Estimates for ideal, clean interfaces

{"compound": "YAg(100) on PaIr3(100)", "method": "ML-r2SCAN+rVV10", "ideal work of separation [J m⁻²]": 4.67}
{"compound": "V3S(101) on trigonal SiO2(10-10)", "method": "ML-r2SCAN+rVV10", "remark": "this method failed a lab check: work of separation", "ideal work of separation [J m⁻²]": 2.89}